Machine-learning estimates, not calculations

monoclinic HfO2 (P21/c), substitutional silicon on the hafnium sublattice paired with an extra, interstitial nickel atom by ML-estimated HSE06 (remark: shallow levels aren't counted) => thermodynamic -1/-2 level above the valence band 4.91 eV
C (Fd-3m), nearest-neighbour pair of the C interstitial and Co at a site normally held by C by estimated HSE06 (remark: shallow levels aren't counted) => transition level for -1/-2 relative to the VBM 4.97 eV
quartz-type GeO2, substitutional Be on the Ge site adjacent to the Ti_Ge substitutional defect by ML-HSE06 (remark: shallow levels aren't counted) => ε(+1/0) above the valence band maximum 0.86 eV
3C-SiC, complex of the silicon vacancy and an extra, interstitial manganese atom by ML-HSE06 (remark: shallow levels aren't counted) => transition level for +1/0 relative to the VBM 1.26 eV
monoclinic ZrO2 (P21/c), nearest-neighbor pair of niobium at a zirconium site and a chlorine atom occupying an oxygen site by ML-HSE06 (remark: shallow levels aren't counted) => transition level above valence band (0/-1) 4.93 eV
α-Al2O3, Ca_Al-Be_i pair by ML-estimated HSE06 (remark: shallow levels aren't counted) => (+1/-1) level measured from the valence band maximum 6.35 eV
orthorhombic Si2N2O, Cd_Si-P_O pair by ML-estimated HSE06 (remark: shallow levels aren't counted) => transition level above valence band (-2/-3) 4.23 eV
wurtzite AlN, complex of substitutional Hf on the Al site and a single Fe atom replacing Al at nearest-neighbour separation by ML-predicted HSE06 (remark: shallow levels aren't counted) => +1/0 charge-state transition energy above the VBM 2.62 eV
β-Ga2O3 (C2/m), Be on Ga's site next to interstitial vanadium (V, which isn't a vacancy) by ML-HSE (remark: shallow levels aren't counted) => trap level E_t − E_v (+/2+) 2.63 eV
α-quartz SiO2, P on O's site next to interstitial F by ML-HSE06 (remark: shallow levels aren't counted) => transition level for +2/+1 relative to the VBM 1.15 eV
zinc-blende InP, 1NN complex of Cu at a site normally held by In with Sc occupying one In site by ML-HSE06 (remark: shallow levels aren't counted) => transition level for 0/-1 relative to the VBM 0.25 eV
rhombohedral LaAlO3 (R-3c), Zn-on-La substitution and the Hf-on-Al substitution on neighbouring sites by ML-predicted HSE06 (remark: shallow levels aren't counted) => location of ε(+1/0) above the valence band edge 0.44 eV
β-Si3N4, single Nb atom replacing Si as a nearest neighbour of Mg substituting for Si by ML-estimated HSE06 (remark: shallow levels aren't counted) => ε(0/-1) referenced to the valence band edge 0.84 eV
zinc-blende ZnTe, interstitial H next to interstitial O by surrogate HSE06 (remark: shallow levels aren't counted) => thermodynamic +1/-1 level above the valence band 1.22 eV
bulk hexagonal BN, Mn_B-O_i pair by estimated HSE06 (remark: shallow levels aren't counted) => 0/-1 ionization level above the VBM 2.97 eV
zircon (ZrSiO4), complex of a single As atom replacing Si and one Hf atom in place of a host Zr atom at nearest-neighbour separation by ML-estimated HSE06 (remark: shallow levels aren't counted) => transition level above valence band (-2/-3) 6.31 eV